Machine-learning estimates, not calculations

At the ML-HSE06 hybrid DFT level, a Cd–Ti defect pair (Cd_Al–Ti_Al) in wurtzite aluminum nitride (P6₃mc) (remark: shallow levels aren't counted) shows a transition level below conduction band (-1/-2) of 0.04 eV.